Neural-network predictions for possibly hypothetical materials

With ML-r2SCAN, we obtain for amorphous SiCaOxNy (Si:Ca = 87:13, O:N = 71:29) (remark: a learned potential made the glass) a static relative permittivity ε_r of 6.44.
Calculations on tetragonal Ni4AgAl5 in P4/mmm with ML-r2SCAN yield a predicted bandgap of 0.00 eV.
With ML-r2SCAN+rVV10, we obtain for tetragonal CaAg2SiTe4 in I-42m a m_h* of 0.62 m₀.
With ML-r2SCAN, we obtain for BeAgHgBS4 in Pm an electronic contribution to the dielectric constant from r2SCAN of 6.84.
With ML-r2SCAN, we obtain for rhombohedral NiIn2O5 in R-3 a predicted bandgap of 1.13 eV.
Calculations on Y6SeC5 in C2/m with ML-r2SCAN yield a plasma frequency of 2.07 eV.
With an ML model of a learned potential, we obtain for amorphous Te12Sb6Se82 a ρ of 4.54 g/cc.
Calculations on cubic Ti2MgCo(111) in Fm-3m with ML-r2SCAN yield a γ_surf of 1.46 J/m^2.
With ML-r2SCAN, we obtain for the Os3Bi/Al2O3 interface (remark: a learned potential made the glass) a work of adhesion W_ad for rigid separation of 0.17 J/m^2.
With ML-RPBE, we obtain for the (100) surface of ScTi3Al8CoAg4 in I4/mmm a RPBE ΔE_ads(*O) of -2.24 eV.
Calculations on orthorhombic Rb4PdPtSe4 in Pmm2 with ML-r2SCAN and r2SCAN+rVV10 yield a static ε_r of 8.7.
Calculations on orthorhombic Ba6Ag2Ga in Fmmm with ML-r2SCAN yield a formation energy from the elements of -0.21 eV atom⁻¹.
Calculations on P-6m2 ZrTe(10-10) on a Pnma Sr3GeO(010) substrate, lattice match 3 with ML-r2SCAN+rVV10 with HSE06 band edges (remark: this method failed a lab check) yield an n-type barrier height of 0.86 eV.
Calculations on a neutral vacancy on the Si sublattice in monoclinic Ti2PtSi2 in C2/m (silicon-rich environment) with ML-r2SCAN yield an energy of formation of 2.31 eV.
With ML-RPBE, we obtain for the (11-20) surface of Mg2UMoO6 in R3 a RPBE ΔE_ads(*O) of -0.69 eV.
Calculations on the InSb/In0.8125Al0.1875P interface (substrate: InAs(001)) with ML-HSE06 with spin–orbit coupling (remark: this method failed a lab check) yield a valence band offset E_v(InSb) − E_v(In0.8125Al0.1875P) of 1.19 eV.